{"formula": "HfO₂ (110) [Fm-3m] deposited on SnO₂ (100) [P4₂/mnm]", "xc": "ML-r2SCAN+rVV10 with HSE06 band edges", "VBO (HfO₂ − SnO₂) [eV]": 0.60}
{"formula": "I4/mmm Rb2HgO2(001) on F-43m CdS(100)", "xc": "ML-r2SCAN+rVV10 with HSE06 band edges", "VBO (Rb₂HgO₂ − CdS) [eV]": -0.30}
{"formula": "P63/mmc WS2(0001) on P63mc BeO(10-10)", "xc": "ML-r2SCAN+rVV10 with HSE06 band edges", "VBO (WS₂ − BeO) [eV]": 2.99}
{"formula": "I41/amd TiO2(101) on P21/m Nb2O5(001)", "xc": "ML-r2SCAN+rVV10 with HSE06 band edges", "VBO (TiO₂ − Nb₂O₅) [eV]": 0.93}
{"formula": "SrSb₂O₆ (10-12) [P-31m] deposited on BiOBr (001) [P4/nmm]", "xc": "ML-r2SCAN+rVV10 with HSE06 band edges", "VBO (SrSb₂O₆ − BiOBr) [eV]": -0.61}
{"formula": "R-3m KPrO2(10-14) on P-4m2 InGaAs2(001) [zincblende (100)], fit 3", "xc": "ML-r2SCAN+rVV10 with HSE06 band edges", "remark": "4f levels left out", "VBO (KPrO₂ − InGaAs₂) [eV]": -2.60}
{"formula": "SrIn₂P₂ (0001) [P6₃/mmc] deposited on Cu₂O (111) [Pn-3m]", "xc": "ML-r2SCAN+rVV10 with HSE06 band edges", "VBO (SrIn₂P₂ − Cu₂O) [eV]": 0.97}
{"formula": "Pn-3m Cu2O(110) on Fm-3m SrSe(100)", "xc": "ML-r2SCAN+rVV10 with HSE06 band edges", "VBO (Cu₂O − SrSe) [eV]": 0.44}
{"formula": "BN (0001) [P6₃/mmc] deposited on Ta₃N₅ (001) [Cmcm]", "xc": "ML-r2SCAN+rVV10 with HSE06 band edges", "VBO (BN − Ta₃N₅) [eV]": -1.90}
{"formula": "Fm-3m BaO(100) on P63/mmc SrAgP(10-14), fit 2", "xc": "ML-r2SCAN+rVV10 with HSE06 band edges", "VBO (BaO − SrAgP) [eV]": -2.76}
{"formula": "MgAs₄ (101) [P4₁2₁2] deposited on RuAs₂ (010) [Pnnm]", "xc": "ML-r2SCAN+rVV10 with HSE06 band edges", "VBO (MgAs₄ − RuAs₂) [eV]": 0.27}
{"formula": "P63/mmc BN(0001) on Fm-3m Rb2PtCl6(111)", "xc": "ML-r2SCAN+rVV10 with HSE06 band edges", "VBO (BN − Rb₂PtCl₆) [eV]": 0.92}
{"formula": "KDyS₂ (10-14) [R-3m] deposited on Bi₂TeO₆ (111) [Cmce]", "xc": "ML-r2SCAN+rVV10 with HSE06 band edges", "remark": "4f levels left out", "VBO (KDyS₂ − Bi₂TeO₆) [eV]": 1.40}
{"formula": "Immm Na2PtO2(011) on Fm-3m KBr(100)", "xc": "ML-r2SCAN+rVV10 with HSE06 band edges", "VBO (Na₂PtO₂ − KBr) [eV]": 2.76}
{"formula": "KMgH₃ (100) [Pm-3m] deposited on CaCN₂ (01-12) [R-3m]", "xc": "ML-r2SCAN+rVV10 with HSE06 band edges", "VBO (KMgH₃ − CaCN₂) [eV]": 0.75}
{"formula": "ScTaO₄ (010) [P2/c] deposited on AlP (110) [F-43m]", "xc": "ML-r2SCAN+rVV10 with HSE06 band edges", "VBO (ScTaO₄ − AlP) [eV]": -3.14}
{"formula": "Sc₄C₃ (100) [I-43d] deposited on BaS₃ (001) [P-42₁m]", "xc": "ML-r2SCAN+rVV10 with HSE06 band edges", "VBO (Sc₄C₃ − BaS₃) [eV]": 1.90}
{"formula": "P-1 HfZrO4(101) [baddeleyite (-101)] on P-42m AgIn5Se8(001)", "xc": "ML-r2SCAN+rVV10 with HSE06 band edges", "VBO (HfZrO₄ − AgIn₅Se₈) [eV]": -1.57}
{"formula": "Cu₂O (110) [Pn-3m] deposited on Sb₂S₃ (100) [Pnma]", "xc": "ML-r2SCAN+rVV10 with HSE06 band edges", "VBO (Cu₂O − Sb₂S₃) [eV]": 0.75}
{"formula": "P4/nmm ThOS(001) on Fd-3m Si(100)", "xc": "ML-r2SCAN+rVV10 with HSE06 band edges", "VBO (ThOS − Si) [eV]": -1.57}
{"formula": "I-43d Bi4Si3O12(110) on F-43m ZnTe(110)", "xc": "ML-r2SCAN+rVV10 with HSE06 band edges", "VBO (Bi₄Si₃O₁₂ − ZnTe) [eV]": -2.37}
{"formula": "La₂TiO₅ (001) [Pnma] deposited on GaS (0001) [P6₃/mmc], coincidence cell 2", "xc": "ML-r2SCAN+rVV10 with HSE06 band edges", "VBO (La₂TiO₅ − GaS) [eV]": 0.15}
{"formula": "Pn-3m SiC2N4(100) on F-43m GaN(110)", "xc": "ML-r2SCAN+rVV10 with HSE06 band edges", "VBO (SiC₂N₄ − GaN) [eV]": -0.44}
{"formula": "SrTiN₂ (001) [P4/nmm] deposited on GaAs (111)A [F-43m], coincidence cell 3", "xc": "ML-r2SCAN+rVV10 with HSE06 band edges", "VBO (SrTiN₂ − GaAs) [eV]": -1.21}